Estimates for ideal, clean interfaces

With ML-predicted r²SCAN+rVV10, we obtain for orthorhombic BaPd(010) on top of face-centered cubic Ag(100) a work of separation of 1.17 J/m².
With ML-predicted r²SCAN+rVV10, we obtain for rhombohedral MoS2(0001) on top of cubic InP(111)A a work of separation of 0.32 J/m².
With ML-predicted r²SCAN+rVV10, we obtain for R-3m PtCoO2(0001) on I4/mmm Sr3Ti2O7(001) (remark: this method failed a lab check: work of separation) a work of separation of 1.71 J/m².
Calculations on α-MoGe2(100) on top of fcc Pd(111) with ML-predicted r²SCAN+rVV10 yield a work of separation of 3.72 J/m².